Surrogate-model predictions

B2 HoHg(110)/tetragonal Ba₂OTe(001) by estimated r²SCAN+rVV10 (remark: this method failed a lab check: work of separation) → work of separation 0.78 J/m2
CrB-type NiB(110)/cubic Si(100) by estimated r²SCAN+rVV10 (remark: this method failed a lab check: work of separation) → work of separation 3.43 J/m2
tetragonal TiAlN₂(001) [rock salt (100)]/body-centered cubic Mo(100) by estimated r²SCAN+rVV10 → work of separation 3.92 J/m2
cubic GaSb(110)/half-Heusler NbFeSb(110) by estimated r²SCAN+rVV10 → work of separation 2.45 J/m2
cubic LaSb(100)/α-V₃S(110) by estimated r²SCAN+rVV10 → work of separation 1.7 J/m2
tetragonal Ir₃Si(101)/orthorhombic BeSiN₂(010) by estimated r²SCAN+rVV10 (remark: this method failed a lab check: work of separation) → work of separation 2.79 J/m2
Ce(001) on ZrC(110) (rock salt structure) by estimated r²SCAN+rVV10 (remark: this method has passed no lab check, and failed one on pairs that react) → work of separation 3.7 J/m2
Cmcm HfSi2(010) on P6/mmm BaAg5(10-10) by estimated r²SCAN+rVV10 → work of separation 2.39 J/m2
ζ-Fe2N-type W₂C(010)/cubic ZrN(100) by estimated r²SCAN+rVV10 → work of separation 3.18 J/m2
Cmcm CsCuO(110) on P-3m1 Ho2O2Se(01-11) by estimated r²SCAN+rVV10 → work of separation 0.39 J/m2
rhombohedral Sb(0001)/monoclinic NbTe₂(101̄) by estimated r²SCAN+rVV10 → work of separation 0.25 J/m2
orthorhombic SrZnO₂(001)/cubic BP(111)A by estimated r²SCAN+rVV10 → work of separation 2.56 J/m2
Ir(111) on Ti2N(111) (anti-rutile structure) by estimated r²SCAN+rVV10 (remark: this method has passed no lab check, and failed one on pairs that react) → work of separation 4.51 J/m2
cubic LaAlO₃(110)/monoclinic HfSe₃(101̄) by estimated r²SCAN+rVV10 → work of separation 0.84 J/m2
tetragonal NbTe₄(110)/hexagonal LiPd(101̄0) by estimated r²SCAN+rVV10 → work of separation 1.58 J/m2
tetragonal Cu₂ZnSiTe₄(001)/orthorhombic As₂O₅(100) by estimated r²SCAN+rVV10 → work of separation 1.38 J/m2
monoclinic Co₂Al₉(011)/tetragonal CdGeAs₂(100) by estimated r²SCAN+rVV10 (remark: this method failed a lab check: work of separation) → work of separation 1.67 J/m2
CsCl-type TbMg(100)/α-B₆O(101̄1) by estimated r²SCAN+rVV10 (remark: this method failed a lab check: work of separation) → work of separation 3.84 J/m2
CsCl-type YAg(111)/rhombohedral Ti₅Al₂C₃(0001) by estimated r²SCAN+rVV10 → work of separation 2.96 J/m2
hexagonal NdGa₂(101̄2)/cubic ScS(100) by estimated r²SCAN+rVV10 → work of separation 1.21 J/m2
cubic RhSi(100)/face-centered cubic Pd(111) by estimated r²SCAN+rVV10 → work of separation 3.76 J/m2
cubic Fe(100)/bcc Cr(100) by estimated r²SCAN+rVV10 → work of separation 5.81 J/m2
cubic CoGa(110)/hexagonal Nb₄AlC₃(0001) by estimated r²SCAN+rVV10 → work of separation 4.18 J/m2
Sc(0001) on ZnF2(100) (rutile structure) by estimated r²SCAN+rVV10 (remark: this method has passed no lab check, and failed one on pairs that react) → work of separation 3.34 J/m2